Machine-learning estimates, not calculations

P63/mmc Nb4AlC3(0001) on Fd-3m NdPt2(111)
functional: ML-estimated r2SCAN+rVV10
work of separation per unit area: 3.85 J/m²

fcc Al(100) with a cubic LaSe(100) overlayer
functional: ML-estimated r2SCAN+rVV10
work of separation per unit area: 1.32 J/m²

rhombohedral RbErS2(0001) with a cubic BaSnO3(100) overlayer
functional: ML-estimated r2SCAN+rVV10
work of separation per unit area: 0.53 J/m²

α-Pt2Si(101) with a cubic Nb3Al2C(110) overlayer
functional: ML-estimated r2SCAN+rVV10
work of separation per unit area: 3.46 J/m²